compound & space group & case & functional & ionization energy [eV] \\
\hline
Au2(SiO3)2(SiO4) & Cmc21 & (100) surface & ML-r2SCAN+rVV10 & 7.59 \\
RaZnF$_{4}$(010) surface & Cmc2$_{1}$, #36 & - & ML-r2SCAN+rVV10 & 7.51 \\
Tl$_{2}$MgSe$_{2}$(10$\bar{1}$4) surface & R$\bar{3}$m, #166 & - & ML-r2SCAN+rVV10 & 4.11 \\
CsCd$_{4}$P$_{3}$(01$\bar{1}$2) surface & R$\bar{3}$m, #166 & - & ML-r2SCAN & 3.54 \\